Rough figures, taken from calculations and perturbed at random.

For migration of the indium interstitial in AlN (P63mc, #186, wurtzite, 3+ charge state) (remark: r2SCAN's barrier changed by +0.38 eV from the smaller supercell to the larger, so it may not be converged in the cell's size; In r2SCAN a form with the displaced host atom further from the guest, or the host further rearranged, lies up to 0.3 eV below the lowest compact form), the approximate r²SCAN upper bound on the 3D migration barrier is about 2.18 eV.
The short answer is that the approximate r²SCAN upper bound on the 3D migration barrier for diffusion of tantalum-site palladium via tantalum vacancies in TaN (P-6m2, #187, WC-type) is about 4.18 eV.
Checked the approximate r²SCAN upper bound on the 3D migration barrier for migration of the nickel interstitial in GaN (P63mc, #186, wurtzite, 2+ charge state, unpaired electrons: 2) and got about 1.5 eV.
The upper-bound migration barrier for 2D percolation within the (1 0 0) plane obtained with approximate r²SCAN for diffusion of oxygen-site carbon via oxygen vacancies in HfO2 (P21/c, #14, monoclinic, neutral charge state) is about 3.1 eV.
Property: upper bound on the 3D migration barrier; system: B migration by the interstitial mechanism in SiO2 (P3221, α-quartz, charge +3); approximate r²SCAN value: about 1.7 eV.
Property: upper-bound migration barrier for 2D percolation within the (1 -1 0) plane; system: migration of the chlorine interstitial in TiO2 (P42/mnm, #136, rutile, 1+ charge state); approximate r²SCAN value: about 1.3 eV.
With approximate r²SCAN, the upper bound on the 3D migration barrier for diffusion of zinc-site silicon via zinc vacancies in ZnO (P63mc, #186, wurtzite, neutral charge state) is about 3.02 eV.
Within approximate r²SCAN, the upper bound on the 3D migration barrier for migration of the tungsten interstitial in YF3 (Pnma, #62, orthorhombic, 2+ charge state, unpaired electrons: 2) comes to 2.4 eV.
This section concerns migration of the zirconium interstitial in HfSiO4 (I41/amd, #141, zircon-type, 4+ charge state), whose upper bound on the 3D migration barrier in approximate r²SCAN is 2.43 eV.
